Machine-learned estimates follow: all values approximate what the named method would give, and none is a calculation or measurement. Some random noise has been added.

[surrogate HSE06] The neutral-state binding energy for a vacancy on the Al sublattice and interstitial B side by side in LaAlO3 (R-3c) is 8.8 eV.
If surrogate r2SCAN is used for a film of Ir(111) on baddeleyite-type ZrO2(111) with Si at 3.0 atoms per nm² at the interface (remark: not checked against measurements), the resulting relaxed interfacial work of separation is 0.6 J/m².
For the pair stabilization energy (energy saved by combining two neutral defects into a neutral complex) for one Cd atom in place of a host Ge atom and Sn on the Si sublattice side by side in SiGe (F-43m), the surrogate HSE06 value is 0.45 eV.
In this work, the binding energy (energy released when two neutral defects form a neutral pair) for B substituting for Si and Br substituting for Si side by side in Si (Fd-3m) at the surrogate HSE06 level is 1.25 eV.
The neutral binding energy (referenced to the two isolated neutral defects, positive if pairing is favoured) obtained with surrogate HSE06 for the first-neighbour pair formed by an interstitial Cu atom and an interstitial F atom in Ge (Fd-3m) is 0.67 eV.
Within the surrogate r2SCAN approximation, the segregation energy for Si occupying one Ge site at the interface that Ge(111) forms with Y3Si5 (remark: an idealized interface) takes the value 0.2 eV.
Checked the surrogate r2SCAN+rVV10 relaxed separation energy per unit area for the Rh(001)/bixbyite-type In2O3(110) stack with Cl at a dose of 9.6e14 cm^-2 between the layers (remark: this method failed a lab check: a work of adhesion's change between two substrates) and got 0.6 J/m².
Entry for the Ru-on-Sr substitution adjacent to an extra F atom between lattice sites in tetragonal SrTiO3: surrogate HSE06 binding energy (neutral pair relative to its separate neutral parts, positive if bound) = 4.1 eV.
Note on the Cr(110)/anti-CdI2-type Ta2C(01-11) stack with 9.2e14 N atoms per square centimetre between the layers (remark: not checked against measurements): interfacial work of separation with surrogate r2SCAN is 3.23 J/m².
Note on a defect pair in SiGe with the Ag_i defect next to the Mn-on-Ge substitution: neutral binding energy (referenced to the two isolated neutral defects, positive if pairing is favoured) with surrogate HSE06 is 1.9 eV.
At the surrogate HSE06 level, the neutral complex binding energy for SiGe, ordered as zinc blende (the real alloy is random) with a vacant Si site sitting right next to Cu at a site normally held by Ge is 0.9 eV.
The table lists the surrogate r2SCAN+rVV10 work of separation after relaxation for Pt(001)/NaTaO3(120) (orthorhombic perovskite structure) with Cr at 1 monolayer coverage between film and substrate (remark: this method failed a lab check: a work of adhesion's change between two substrates) as about 2.3 J/m².
